monoclinic Na3Li2SbO5 [C2/m] by ML-DFT (r2SCAN) → static dielectric constant 9.3